Estimated by a model fitted to DFT

alpha-aluminium oxide [R-3c, #167], substitutional Fe impurity at the Al site paired with a substitutional Sr impurity at the Al site by ML-hybrid DFT (HSE06) (remark: shallow levels aren't counted) -> ε(1−/2−) − E_v 4.82 eV
beta-Ga2O3 [C2/m], Mg on Ga's site next to Y on Ga's site by ML-hybrid DFT (HSE06) (remark: shallow levels aren't counted) -> ε(0/1−) − E_v 0.85 eV
tetragonal rutile stannic oxide, substitutional Ta impurity at the Sn site paired with a Cr interstitial by estimated hybrid DFT (HSE06) (remark: shallow levels aren't counted) -> ε(2+/1+) − E_v 2.18 eV
wurtzite BeO [P63mc], C on O's site next to Nb on Be's site by surrogate hybrid DFT (HSE06) (remark: shallow levels aren't counted) -> ε(2+/1+) − E_v 2.93 eV
magnesia (MgO), substitutional Re impurity at the Mg site paired with a vacant O site by ML-estimated hybrid DFT (HSE06) (remark: shallow levels aren't counted) -> ε(1−/2−) − E_v 6.48 eV
zircon (ZrSiO4), substitutional In impurity at the Zr site paired with a substitutional Sn impurity at the Zr site by estimated hybrid DFT (HSE06) (remark: shallow levels aren't counted) -> ε(1−/3−) − E_v 5.28 eV
3C-SiC [F-43m], Be on Si's site next to Mo on C's site by surrogate hybrid DFT (HSE06) (remark: shallow levels aren't counted) -> ε(1+/0) − E_v 0.26 eV
low quartz (silicon dioxide), substitutional C impurity at the Si site paired with a Li interstitial by surrogate hybrid DFT (HSE06) (remark: shallow levels aren't counted) -> ε(1−/2−) − E_v 7.55 eV
elemental silicon (Si), substitutional Pd impurity paired with a substitutional Pt impurity by ML-hybrid DFT (HSE06) (remark: shallow levels aren't counted) -> ε(2+/1+) − E_v 0.06 eV
hexagonal lanthanum(III) oxide, substitutional Cl impurity at the O site paired with a substitutional Si impurity at the La site by ML-estimated hybrid DFT (HSE06) (remark: shallow levels aren't counted) -> ε(4+/2+) − E_v 0.5 eV
HfO2 [Pca21], Lu on Hf's site next to Ti on Hf's site by ML-hybrid DFT (HSE06) (remark: shallow levels aren't counted) -> ε(0/1−) − E_v 0.7 eV
2H-molybdenum(IV) sulfide, substitutional Cu impurity at the Mo site paired with a substitutional O impurity at the S site by ML-estimated hybrid DFT (HSE06) (remark: shallow levels aren't counted) -> ε(0/1−) − E_v 0.21 eV
gallium(III) nitride (GaN), substitutional S impurity at the N site paired with an O interstitial by ML-hybrid DFT (HSE06) (remark: shallow levels aren't counted) -> ε(1+/1−) − E_v 2 eV
zinc(II) oxide (ZnO), substitutional Nb impurity at the Zn site paired with a Fe interstitial by ML-hybrid DFT (HSE06) (remark: shallow levels aren't counted) -> ε(2+/1+) − E_v 2.05 eV
cadmium(II) telluride (CdTe), substitutional Sn impurity at the Cd site paired with a substitutional Y impurity at the Cd site by surrogate hybrid DFT (HSE06) (remark: shallow levels aren't counted) -> ε(3+/1+) − E_v 0.61 eV
monoclinic zirconium oxide, vacant O site paired with a F interstitial by ML-estimated hybrid DFT (HSE06) (remark: shallow levels aren't counted) -> ε(2+/1+) − E_v 0.55 eV